Surrogate-model predictions

Within ML-estimated r2SCAN+rVV10, the cubic perovskite-structured KTaO3 (110)/Ni (001) interface (remark: this method failed a lab check: a work of adhesion's change between two substrates) is found to have a W_sep of 1.31 J m⁻².
Within ML-estimated r2SCAN+rVV10, P63/mmc Os(0001) on F-43m CdS(110) (remark: this method failed a lab check: work of separation) is found to have a W_sep of 1.93 J m⁻².